1. Ti<sub>4</sub>In<sub>2</sub>BN [P-3m1, #164]: ML-DFT (r2SCAN) best-axis ρλ 14.9 ×10⁻¹⁶ Ω m²
2. V-Mo-Ru compound V<sub>4</sub>MoRu<sub>3</sub> [Pmmm, #47]: ML-DFT (r2SCAN) best-axis ρλ 7.8 ×10⁻¹⁶ Ω m²
3. Mg10Ag4Ir9Rh2S3 [P-1]: ML-DFT (r2SCAN) best-axis ρλ 17.1 ×10⁻¹⁶ Ω m²
4. W-Rh-Al compound WRh<sub>3</sub>Al<sub>2</sub> [P-3m1, #164]: ML-DFT (r2SCAN) best-axis ρλ 13.2 ×10⁻¹⁶ Ω m²
5. La<sub>4</sub>Al<sub>10</sub>Ni<sub>4</sub>AgPd [Amm2, #38]: ML-DFT (r2SCAN) best-axis ρλ 14.6 ×10⁻¹⁶ Ω m²
6. Mg<sub>2</sub>Ti<sub>2</sub>PtAuO<sub>12</sub> [P-31c, #163]: ML-DFT (r2SCAN) best-axis ρλ 42.8 ×10⁻¹⁶ Ω m²
7. praseodymium nickel germanide (PrNiGe) [Pnma, #62]: ML-DFT (r2SCAN) best-axis ρλ 13.2 ×10⁻¹⁶ Ω m²
8. tantalum niobium iron phosphide (Ta<sub>2</sub>NbFe<sub>3</sub>P<sub>3</sub>) [R-3m, #166]: ML-DFT (r2SCAN) best-axis ρλ 25.8 ×10⁻¹⁶ Ω m²